Approximate values from a learned model for possibly hypothetical materials (not first-principles results).

| Compound | Space group | System | Functional | Tensile surface stress averaged over directions [N/m] |
|---|---|---|---|---|
| YC6N9 (010) | Cmcm | - | ML-r²SCAN | 0.3 |
| LiBa2PtO6 | Fm-3m | (110) surface | ML-r²SCAN | -0.2 |